Machine-learning estimates for known or invented materials (not simulated directly):

Compound, Symmetry, Method, Distance to the next conduction band [eV]
C4H6AuN3, "I4/mmm, no. 139", ML-r2SCAN+rVV10, 0.8
Y3FeAs19, "Pmc2_1, no. 26", ML-r²SCAN, 0.1
SrCa2(O2)3, "C2/c, no. 15", ML-r²SCAN, 0.1
CaY2TiO6, "R3, no. 146", ML-r²SCAN, 0.0
Ag3IrF6, "P2_1/c, no. 14", ML-r²SCAN, 1.5
Rb2AgAs, "Cmcm, no. 63", ML-r2SCAN+rVV10, 0.3
C13F14O3S2, "P2_1, no. 4", ML-r2SCAN+rVV10, 0.0
Ca12Zn8Ga2Bi4O33, P21, ML-r²SCAN, 0.6
KAgOsO3, Pcca, ML-r²SCAN, 0.0
ZnAc2(SO4)4, C2/m, ML-r²SCAN, 0.7
Sn(NO3)2, "P-3m1, no. 164", ML-r2SCAN+rVV10, 0.4
Sr2CdO3, "Immm, no. 71", ML-r²SCAN, 3.3
double perovskite Sr2AlSbO6, -, ML-r²SCAN, 3.4
Ge5H5PO4S, "P2_12_12_1, no. 19", ML-r2SCAN+rVV10, 0.0
ordered Sr1.5Ca1.5FeAsO3, "P6_3/mmc, no. 194", ML-r²SCAN, 0.0
Ni2GaTiSi2O9F, "P-1, no. 2", ML-r²SCAN, 0.1
CsCeSe2F, "P2_1/m, no. 11", ML-r2SCAN+rVV10, 0.0
C15H8FTaO2, "P-1, no. 2", ML-r2SCAN+rVV10, 0.1
C7H8ClNSZn, "P2_12_12_1, no. 19", ML-r2SCAN+rVV10, 0.0
TlSb3O6(SeO3)2, P63, ML-r²SCAN, 0.3
Mg11Zr4O18S, I4/mmm, ML-r²SCAN, 0.1
C12H32Se2Si4, "P-1, no. 2", ML-r2SCAN+rVV10, 0.3
CaSb2S4, "C2/m, no. 12", ML-r2SCAN+rVV10, 0.5
SrAgAlSe3, "C2/m, no. 12", ML-r2SCAN+rVV10, 0.7